According to ML-r2SCAN+D3, As0.36Sb0.08Se0.56 glass (remark: a learned potential made the glass) has a formation energy of -0.05 eV/atom.

At the ML-r2SCAN+D3 level, Ge0.47Te0.08Se0.32S0.13 glass (remark: a learned potential made the glass) shows a formation energy of -0.11 eV/atom.

According to ML-r²SCAN, Si0.63Ta0.37O2.185 glass (remark: a learned potential made the glass) has a formation energy of -2.93 eV/atom.

According to ML-r²SCAN, Ta0.76Si0.24O2.38 glass (remark: a learned potential made the glass) has a formation energy of -2.90 eV/atom.

According to ML-r2SCAN+D3, Ge0.21Si0.12Se0.67 glass (remark: a learned potential made the glass) has a formation energy of -0.25 eV/atom.

At the ML-r²SCAN level, amorphous Ni70Ti19Mg11 oxide (remark: a learned potential made the glass) shows a formation energy of -2.27 eV/atom.

According to ML-r2SCAN+D3, Ge0.25Te0.28Se0.47 glass (remark: a learned potential made the glass) has a formation energy of -0.08 eV/atom.

According to ML-r²SCAN, amorphous Se59Ta41 oxynitride with 14% N (remark: a learned potential made the glass) has a formation energy of -1.98 eV/atom.